Neural-network predictions for known or invented materials (not simulated directly).

[ML-r2SCAN] Bi2NbRh2Y (P2_1): static ε_r = 28.6
[ML-r2SCAN and r2SCAN+rVV10] SrSe (Fm-3m): static ε_r = 10.0
[ML-r2SCAN] I3O8Sr6 (P-1): static ε_r = 11.7
[ML-r2SCAN and r2SCAN+rVV10] Be27PoS26 (R3m): static ε_r = 7.3